# Values estimated by a neural network for materials that may not exist (not first-principles results)

With ML-r²SCAN+rVV10, we obtain for the (20-1) surface of PdAl2S4 (C2) (from the bulk band edges) an ionisation energy of 6.19 eV.

Calculations on RhCrTe4 (C2/m, monoclinic) with ML-HSE06 yield an estimated band gap of 0.00 eV.

With ML-r2SCAN, we obtain for HgGa4P4S (R3m) an ion-clamped dielectric constant of 9.4.

With ML-G0W0 with spin-orbit coupling, we obtain for Ti5In2O11 (P-1, triclinic) an estimated band gap of 2.56 eV.